Source of all values: a machine-learned model estimating the named method's output, not calculations or measurements. Some random noise has been added.

The ML-predicted r²SCAN value of the best-site segregation energy for fluorine at an interstitial site located at the silicon (111)/platinum monogermanide boundary (remark: an idealized interface) is about -0.81 eV.
The ML-predicted r²SCAN dopant segregation energy (positive if the dopant prefers the semiconductor interior to every interface site) for the boron-on-Si substitution placed at the V3Ir-on-silicon (001) interface (remark: an idealized interface) is about -1.05 eV.
For a system consisting of the molybdenum interstitial in the interfacial region of Lu0.8Nb0.2O1.7/germanium (001) (remark: an idealized interface; a learned potential made the glass), the ML-predicted r²SCAN segregation energy (energy change on moving the dopant from inside the semiconductor to its most stable interface site) is -1.89 eV.
The value we adopt for the ML-predicted r²SCAN segregation energy (final minus initial energy as the dopant leaves the semiconductor interior for the best interface site) of a single zirconium interstitial where gadolinium monosilicide (FeB type) meets germanium (001) (remark: an idealized interface) is -4.2 eV.
The bulk-to-interface segregation energy that ML-predicted r²SCAN assigns to zirconium monogermanide on silicon (001) with interstitial nitrogen at the interface (remark: an idealized interface) is -2.3 eV.
The ML-predicted r²SCAN best-site segregation energy for a single boron interstitial at the interface of SiGe (001) with an overlayer of hafnium carbide (rock salt) (remark: an idealized interface) is -3.4 eV.
Turning to a single bismuth atom replacing Ge at the germanium (111) face beneath a layer of Y5Ge3 (remark: an idealized interface), the ML-predicted r²SCAN dopant segregation energy (best interface site relative to the semiconductor interior, negative if the interface is preferred) amounts to -1.50 eV.
The entry for titanium at an interstitial site sitting between the Zr5Si3 film and the silicon (111) surface (remark: an idealized interface) records the ML-predicted r²SCAN bulk-to-interface transfer energy (dopant energy at the best interface site minus that in the semiconductor) as -2.2 eV.
If ML-predicted r²SCAN is used for diyttrium carbide on silicon (001) with interstitial palladium at the interface (remark: an idealized interface), the resulting bulk-to-interface transfer energy (dopant energy at the best interface site minus that in the semiconductor) is -2.3 eV.
The ML-predicted r²SCAN interfacial segregation energy (energy at the preferred interface site, taking the semiconductor interior as zero) for the O_i defect at the boundary between silicon (001) and a film of zirconium monogermanide (remark: an idealized interface) is about -0.8 eV.
For the palladium interstitial at the tungsten digermanide/silicon (001) interface (remark: an idealized interface), the ML-predicted r²SCAN energy of segregation (dopant at the optimal interface site minus dopant in the semiconductor) is -1.4 eV.
Within the ML-predicted r²SCAN approximation, the segregation energy per atom (most stable interface position minus a position inside the semiconductor) for the Na_i defect at the interface of Hf5Ge3 on SiGe (001) (remark: an idealized interface) takes the value about -1.2 eV.
Method: ML-predicted r²SCAN; property: best-site segregation energy (interface minus semiconductor interior); structure: selenium at a site normally held by Si at the interface of calcium oxide on silicon (001) (remark: an idealized interface; a learned potential made the glass); value: about -0.7 eV.
For reference, the ML-predicted r²SCAN segregation energy (best interface site versus semiconductor bulk, negative values favour pile-up) for an extra gold atom between lattice sites placed at the nickel monosilicide-on-germanium (110) interface (remark: an idealized interface) is about -2.5 eV.
Evaluating the interfacial segregation energy (energy at the preferred interface site, taking the semiconductor interior as zero) for gold at an interstitial site located at the germanium (111)/tantalum disilicide boundary (remark: an idealized interface) with ML-predicted r²SCAN gives about -2.0 eV.
For the energy of segregation (dopant at the optimal interface site minus dopant in the semiconductor) for one lithium atom in an interstitial position sitting between the HfGe (FeB type) film and the silicon (111) surface (remark: an idealized interface), the ML-predicted r²SCAN value is -0.43 eV.
Based on ML-predicted r²SCAN, the dopant segregation energy for beryllium substituting for Si where scandium diboride meets silicon (001) (remark: an idealized interface) is estimated at about -2.3 eV.
The value we adopt for the ML-predicted r²SCAN segregation energy per atom (most stable interface position minus a position inside the semiconductor) of carbon on a host lattice site at an interface site in the scandium dodecaboride (relaxed from COD 1511397)/silicon (001) stack (remark: an idealized interface) is -1.02 eV.
